All values below are estimates from a machine-learned model of what the named method would give, not calculations or measurements. Some random noise has been added.

The ML-predicted HSE06 value of the trap binding energy (last interstitial only, all species neutral, positive if trapped) for Ge containing an extra Ta atom between lattice sites attached to a vacancy decorated with two Zn on adjacent substitutional sites is 2.9 eV.
Within the ML-predicted HSE06 approximation, the interstitial trapping energy (energy before capture minus energy after, neutral charge states throughout) for the Zr interstitial bound to the AlV cluster in silicon takes the value 2.62 eV.
Our ML-predicted HSE06 estimate of the pair stabilization energy (energy saved by combining two neutral defects into a neutral complex) for the 1NN complex of Ni at an interstitial site with substitutional O on the Ge site in germanium is 1.8 eV.
When Ag(111) on SrO-ended cubic perovskite-type SrTiO3(001) with Zr at an areal density of 12.1 nm^-2 trapped beneath the film (remark: not checked against measurements) is treated with ML-predicted r2SCAN, the work of separation (relaxed, with the impurity staying on whichever surface gives the lower energy) is 1.79 J/m2.
Q: What is the ML-predicted HSE06 binding energy (cost of moving the two defects far apart, all species neutral) for one Fe atom in an interstitial position directly beside Re substituting for Ge in SiGe, ordered as zinc blende (the real alloy is random)? A: 1.6 eV.
The ML-predicted HSE06 number for the pair binding energy (energy of the isolated neutral defects minus that of the neutral pair) of hafnon, HfSiO4 containing Fe substituting for Si and Bi on the Si sublattice as nearest neighbours is 4.92 eV.
According to ML-predicted HSE06, the interstitial-to-cluster binding energy for silicon containing interstitial W attached to a cluster of one Sn substituted next to a vacancy (remark: all defects neutral) equals 2.63 eV.
Question: For rock salt-type LiF(001) covered first with H at an areal density of 12.7 nm^-2 and then with In(101) (remark: not checked against measurements), what is the relaxed work of separation in ML-predicted r2SCAN? Answer: about 0.16 J/m2.
ML-predicted HSE06 predicts the neutral-pair binding energy (positive when the pair is more stable than its separate neutral parts) for the nearest-neighbour pair of the Al interstitial and the Cu_i defect in rutile GeO2 to be -0.2 eV.
Evaluating the neutral-pair binding energy (positive when the pair is more stable than its separate neutral parts) for an interstitial Cl atom directly beside the Ni_i defect in bulk 2H-WS2 with ML-predicted HSE06 gives 0.84 eV.
We report the ML-predicted r2SCAN segregation energy (best interface site versus semiconductor bulk, negative values favour pile-up) for a substitutional P atom sitting between the Er film and the Si(110) surface (remark: an idealized interface) as about -1.5 eV.
Modelling the Nb(110)/BaO-ended BaTiO3(001) (cubic perovskite structure) junction incorporating F at 10.5 atoms per nm² (remark: this method failed a lab check: a work of adhesion's change between two substrates) with ML-predicted r2SCAN+rVV10, one finds that the relaxed work of separation (impurity left on the energetically preferred surface) is 1.3 J/m2.
When a complex of the Fe-on-Si substitution and a single Ni interstitial at nearest-neighbour separation in SiGe, ordered as zinc blende (the real alloy is random) is treated with ML-predicted HSE06, the pair stabilization energy (energy saved by combining two neutral defects into a neutral complex) is 1.71 eV.
The short answer is that the ML-predicted HSE06 pairwise binding energy for one Br atom in place of a host Se atom immediately neighbouring a single Fe interstitial in bulk 2H-WSe2 (remark: all defects neutral) is 0.2 eV.
The ML-predicted r2SCAN value of the relaxed work of separation (impurity left on the energetically preferred surface) for a film of Sn(100) on CoSi(110) (FeSi structure) with 8.6e14 N atoms per square centimetre at the interface (remark: not checked against measurements) is 1.41 J/m2.
Using ML-predicted r2SCAN, we find that the segregation energy (dopant energy at the best interface site minus that inside the semiconductor) for the Al_i defect at the plane of contact between LaGe and Si(110) (remark: an idealized interface) is -2.5 eV.
When the HfN/Si(001) interface with a single Al atom replacing Si (remark: an idealized interface) is treated with ML-predicted r2SCAN, the bulk-to-interface transfer energy (dopant energy at the best interface site minus that in the semiconductor) is -1.3 eV.
